Estimates, from a fitted model

Columns: ML-estimated fundamental band gap [electronvolts]; ML-estimated thermal conductivity κ [W/(m K)]
Mg0.8464Ca0.0736Ga2O4: 5.3, 7.7
SrInN2: 1.2, 7.1
Cu4SiSe4: 1.7, 0.86
SrCu(ClO3)4: 3.2, 1.51
Li2La3H12N3Cl14: 6.2, 1.00
CsLuCd0.4Mg0.6Te3: 1.9, 0.66
Bi3IO4: 2.3, 1.16
Te4Sn0.81Ge0.19Sb2: 0.36, 0.66
Li0.97Ag0.03AlB2O5: 6.4, 5.00
MgBe2Hg2Te5: 1.5, 0.83
CaTe0.87S0.13: 3.5, 3.50
CsTaMoO6: 3.3, 1.57
Al0.91B0.09N: 5.9, 14.9
InSiO3: 4.1, 12.6
CsSmTe3LuPt4: 0.9, 4.25
Sn2Sb1.94Na0.06Te5: 0.46, 0.51